Properties predicted by machine learning for real and hypothetical materials

ML-r2SCAN meta-GGA run on monoclinic YAl₇N₈ in No. 6 finished: electronic part of the relative permittivity (εel) = 4.6
ML-r2SCAN+rVV10 with HSE06 band edges run on Pm-3m YPt3(100) on I4/mmm Ba2ZrS4(001) (remark: this method failed a lab check) finished: n-type Schottky barrier = -0.7 eV
ML-HSE06 hybrid DFT run on orthorhombic Ca₅Sn₂As₆ in No. 55, Ni_As (remark: further charges may be stable) finished: E(1+/0) - E_VBM = 0.0 eV
ML-r2SCAN meta-GGA run on CoNiB glass (atomic ratio Co:Ni:B = 45:35:20) (remark: a learned potential made the glass; the modulus is about 15% above a fully relaxed glass's) finished: elastic modulus (E) = 155 GPa
ML-r2SCAN+rVV10 run on bilayer GeTe2 (remark: this method failed a lab check) finished: separation energy per unit area = 0.33 J/m^2
ML-HSE06 hybrid DFT run on orthorhombic B₆O₃N₄ in No. 43 finished: estimated energy gap = 5.7 eV
ML-r2SCAN+rVV10 run on orthorhombic CrMoSe₂S₂ in No. 26 finished: estimated energy gap = 0.4 eV
ML-r2SCAN meta-GGA run on orthorhombic Hf₆Ta₆NbVCo₂ in No. 71 finished: formation enthalpy = 0.0 eV/atom
ML-r2SCAN+rVV10 run on monoclinic NaBi₂VO₆ in No. 9 (remark: without LO-TO splitting) finished: highest phonon wavenumber at q = 0 (without LO–TO splitting) = 889 cm-1
ML-r2SCAN+rVV10 run on orthorhombic Ag₂SnSSe₂ in No. 36, (010) surface plane, from the bulk band edges finished: valence band maximum below the vacuum level = 5.5 eV
ML-r2SCAN meta-GGA run on Ni₃B/SiGe(110) Schottky contact finished: energy per unit interface area = 0.3 J/m^2
ML-r2SCAN with HSE06 band edges run on AlV2GaO8 in P212121, Ga on V's site, in the growth that favours it most (remark: further charges may be stable) finished: formation energy (EF = Eg/2) = 3.2 eV
ML-DD-RSH-CAM run on Ca2TeSe in Pc, Li on Ca's site (remark: further charges may be stable) finished: E(0/1-) - E_VBM = 0.4 eV
ML-r2SCAN meta-GGA run on ScPd/Si(111) Schottky contact finished: energy per unit interface area = 0.1 J/m^2
ML-r2SCAN meta-GGA run on orthorhombic Ca₂CuIn₆Sn₂ in No. 26 finished: intraband plasma frequency = 4.3 eV
ML-r2SCAN+rVV10 run on Pb(100) contact to single-layer InSe finished: unrelaxed W_sep = 0.3 J/m^2